Surrogate-model predictions

compound	symmetry	system	method	remark	result
periclase (MgO)	-	Mg-site Fe adjacent to O-site N (Fe_Mg–N_O)	estimated hybrid DFT (HSE06)	shallow levels aren't counted	trap depth E_c − E_t (0/−) 2.19 eV
InGaZnO4	P2/m	Ga-site La adjacent to O-site P (La_Ga–P_O), an ordered alloy	ML-predicted hybrid DFT (HSE06)	shallow levels aren't counted	trap depth E_c − E_t (3+/+) 1.41 eV